Surrogate-model predictions (not simulated directly).

Calculations on rhombohedral LiNa4Pa3Se8 (R-3m) with ML-r²SCAN+rVV10 yield a predicted band gap of 0.00 eV. Calculations on the (110) surface of cubic Ac3Ag8BSe10 (I-43d) (from the bulk band edges) with ML-r²SCAN+rVV10 yield an IP of 5.23 eV. With ML-r²SCAN and HSE06, we obtain for Mg2VSbO6 (R3) an ε_inf of 3.83. Calculations on a cubic NaF (100)/cubic Ge (111) stack with ML-r²SCAN+rVV10 with HSE06 band edges yield a valence-band edge of the film above that of the substrate of -5.21 eV.